One useful number: CsHoCd0.5Zn0.5Te3 has an ML-estimated band gap of 1.61 eV. One useful number: Rb2Ba2Ta4O13 has an ML-estimated band gap of 4.10 eV. One useful number: Ca3WN4 has an ML-estimated band gap of 2.96 eV. One useful number: Ni0.3Ca0.7O has an ML-estimated band gap of 4.74 eV. One useful number: RbYO2 (space group R-3m) has an ML-estimated band gap of 5.62 eV. One useful number: CH6NSiI3 has an ML-estimated band gap of 3.80 eV. One useful number: KZr0.94W1.06O6 has an ML-estimated band gap of 3.19 eV. One useful number: Pb0.81Ag0.19Se (space group Fm-3m) has an ML-estimated band gap of 1.10 eV.